At the ML-DFT (r2SCAN) level, Te solute in Ta at 500 K shows a free energy of segregation to grain boundaries of -0.96 eV.
According to ML-DFT (r2SCAN), Y in Al at 850 K has a free energy of segregation to grain boundaries of -0.90 eV.
At the ML-DFT (r2SCAN) level, S solute in Ta at 600 K shows a free energy of segregation to grain boundaries of -2.33 eV.
According to ML-DFT (r2SCAN), Rh solute in Cu at 900 K has a free energy of segregation to grain boundaries of -0.13 eV.
At the ML-DFT (r2SCAN) level, K in Ir at 600 K shows a free energy of segregation to grain boundaries of -2.12 eV.
At the ML-DFT (r2SCAN) level, N solute in Cu at 550 K shows a free energy of segregation to grain boundaries of -0.62 eV.
According to ML-DFT (r2SCAN), Se in Al at 900 K has a free energy of segregation to grain boundaries of -0.87 eV.
At the ML-DFT (r2SCAN) level, Ca solute in Ni at 650 K shows a free energy of segregation to grain boundaries of -1.61 eV.
At the ML-DFT (r2SCAN) level, F solute in Cu at 500 K shows a free energy of segregation to grain boundaries of -0.97 eV.
At the ML-DFT (r2SCAN) level, Pd solute in Ru at 750 K shows a free energy of segregation to grain boundaries of -0.38 eV.
According to ML-DFT (r2SCAN), Y solute in Au at 550 K has a free energy of segregation to grain boundaries of -0.44 eV.
At the ML-DFT (r2SCAN) level, Ga solute in W at 750 K shows a free energy of segregation to grain boundaries of -0.99 eV.